Machine-learning estimates, not calculations

| Compound | Theory | Remark | Result |
|---|---|---|---|
| LiZn(100)/RuP2(101) stack | estimated r2SCAN+rVV10 | this method failed a lab check: work of separation | separation work 2.49 J m⁻² |
| Mg(0001)/Ta5B6(111) stack | estimated r2SCAN+rVV10 | - | separation work 2.54 J m⁻² |
| C2/m Ni3Sn4(001) on C2 Ni5Ge3(100) | estimated r2SCAN+rVV10 | - | separation work 2.65 J m⁻² |
| TiAlN2(001) [rock salt (100)]/RuSb2(101) stack | estimated r2SCAN+rVV10 | this method failed a lab check: work of separation | separation work 1.84 J m⁻² |
| P-3m1 PtS2(0001) on F-43m BAs(111)B | estimated r2SCAN+rVV10 | - | separation work 0.91 J m⁻² |
| Pm-3m TbMg(110) on I4/mcm TiSb2(101) | estimated r2SCAN+rVV10 | - | separation work 2.11 J m⁻² |
| Bi(0001)/BeAl2O4(100) stack | estimated r2SCAN+rVV10 | this method failed a lab check: work of separation | separation work 0.64 J m⁻² |
| CaTi2O4(010)/Ni3Si(110) stack | estimated r2SCAN+rVV10 | - | separation work 2.64 J m⁻² |
| Pm-3m YbHg(110) on I4/mmm In(001) | estimated r2SCAN+rVV10 | - | separation work 1.6 J m⁻² |
| Fd-3m HfMo2(111) on Fm-3m Li2Te(111) | estimated r2SCAN+rVV10 | this method failed a lab check: work of separation | separation work 1.32 J m⁻² |
| Tl(0001)–fluorite-structured BaF2(111) interface | estimated r2SCAN+rVV10 | this method failed a lab check: a work of adhesion's change between two substrates | ideal work of separation (W_sep) 0.36 J m⁻² |
| ThO2(111)/YOF(0001) stack | estimated r2SCAN+rVV10 | - | separation work 1.37 J m⁻² |